Estimated by a model fitted to DFT

According to surrogate HSE06, Si replacing O paired with an interstitial Cu atom in monoclinic HfO2 (P21/c) (remark: shallow levels aren't counted) has a (5+/3+) charge transition level above the VBM of 2.46 eV.